Estimated by a model fitted to DFT

Pm-3m YbHg(111) on Fm-3m CaF2(111) / estimated r2SCAN+rVV10 (remark: this method failed a lab check: work of separation) / separation work: 0.67 J/m²
TaN (11-20) [P-6m2] deposited on face-centered cubic Pb (100) / estimated r2SCAN+rVV10 / separation work: 2.01 J/m²
cubic BP (111)B deposited on tetragonal Bi2O2Se (112) / estimated r2SCAN+rVV10 / separation work: 1.6 J/m²
film of Pt (001) on MoSi2 (001) (molybdenum disilicide type) / estimated r2SCAN+rVV10 (remark: this method has passed no lab check, and failed one on pairs that react) / ideal work of separation (W_sep): 5.25 J/m²
tetragonal PaAs2 (001) deposited on D03-ordered Fe3Al (100) / estimated r2SCAN+rVV10 / separation work: 3.76 J/m²
Pm-3m BaMoO3(111) on Fm-3m Co(111) / estimated r2SCAN+rVV10 / separation work: 3.07 J/m²
orthorhombic WP2 (010) deposited on orthorhombic NbB (010) / estimated r2SCAN+rVV10 / separation work: 3.77 J/m²
hexagonal Pt2Ge (10-11) deposited on cubic AgBr (110) / estimated r2SCAN+rVV10 (remark: this method failed a lab check: work of separation) / separation work: 1.17 J/m²
P-62m Pd2Ge(10-10) on Fm-3m TaC(100) / estimated r2SCAN+rVV10 / separation work: 2.13 J/m²
ReO3-type ScF3 (110) deposited on trigonal CaMg2Bi2 (0001) / estimated r2SCAN+rVV10 / separation work: 0.61 J/m²
Cmcm FeAl6(100) on P42/mnm GeO2(110) / estimated r2SCAN+rVV10 (remark: this method failed a lab check: work of separation) / separation work: 1.7 J/m²
tetragonal Y2BiO2 (101) deposited on TaN (11-20) [P-62m] / estimated r2SCAN+rVV10 / separation work: 1.4 J/m²
tetragonal Sr2TiO4 (001) deposited on trigonal La2O2Se (01-11) / estimated r2SCAN+rVV10 / separation work: 1.06 J/m²
Hf(0001) on Ti5Si3(10−10) (Mn5Si3 structure) / estimated r2SCAN+rVV10 (remark: this method has passed no lab check, and failed one on pairs that react) / ideal work of separation (W_sep): 4.02 J/m²
tetragonal GeO2 (110) deposited on tetragonal InGaSb2 (112) [zincblende (110)] / estimated r2SCAN+rVV10 / separation work: 0.94 J/m²
B1 CdO (100) deposited on orthorhombic Ba2ZnAs2 (010) / estimated r2SCAN+rVV10 / separation work: 0.83 J/m²